Surrogate-model predictions

formula & theory & remark & work of separation [J/m2] \\
\hline
ThN(100) (Fm$\bar{3}$m)/Cu$_{2}$GeTe$_{3}$(121) (Imm2) interface & surrogate r2SCAN+rVV10 & - & 1.58 \\
ZrB$_{2}$(0001) (P6/mmm)/GaN(111)A (F$\bar{4}$3m) interface & surrogate r2SCAN+rVV10 & this method failed a lab check: work of separation & 5.38 \\
Sr$_{2}$TiO$_{4}$(001) (I4/mmm)/Sm$_{2}$O$_{2}$Se(01$\bar{1}$1) (P$\bar{3}$m1) interface & surrogate r2SCAN+rVV10 & - & 0.9 \\
cubic lead titanate (100) on rhombohedral RbLaS2(10-14) & surrogate r2SCAN+rVV10 & - & 0.82 \\
Pm-3m LaZn(111) on Fm-3m K2Pt(111) & surrogate r2SCAN+rVV10 & this method failed a lab check: work of separation & 1.76 \\
Fm-3m HoS(100) on Fm-3m TaN(100) & surrogate r2SCAN+rVV10 & - & 1.45 \\
Ca$_{4}$Al$_{6}$O$_{13}$(100) (I$\bar{4}$3m)/AlSb(100) (F$\bar{4}$3m) interface & surrogate r2SCAN+rVV10 & - & 1.1 \\
RuSe$_{2}$(100) (Pa$\bar{3}$)/Xe(110) (Fm$\bar{3}$m) interface & surrogate r2SCAN+rVV10 & - & 0.23 \\
Pm-3m SrTl(111) on Fm-3m Rb2Se(111) & surrogate r2SCAN+rVV10 & this method failed a lab check: work of separation & 0.68 \\
R-3c InF3(01-12) on I-42m Zr3GeO8(101) & surrogate r2SCAN+rVV10 & - & 1.59 \\
TaNi$_{2}$(110) (I4/mmm)/ScB$_{2}$(10$\bar{1}$1) (P6/mmm) interface & surrogate r2SCAN+rVV10 & - & 3.99 \\
Pt$_{5}$Se$_{4}$(001) (P2$_{1}$/c)/Ni$_{3}$C(10$\bar{1}$4) (R$\bar{3}$c) interface & surrogate r2SCAN+rVV10 & - & 2.84 \\
Tb(0001) (P6$_{3}$/mmc)/TiSi(001) (Pnma) interface & surrogate r2SCAN+rVV10 & - & 2.99 \\
P63/mmc Cr2AlC(10-10) on Cmme Pb2OClF(001) & surrogate r2SCAN+rVV10 & this method failed a lab check: work of separation & 0.75 \\
R-3c Ni3C(10-14) on Fd-3m LaRh2(111) & surrogate r2SCAN+rVV10 & - & 3.31 \\
TaSi$_{2}$(10$\bar{1}$0) (P6$_{4}$22)/PdS(101) (P4$_{2}$/m) interface & surrogate r2SCAN+rVV10 & this method failed a lab check: work of separation & 2.83 \\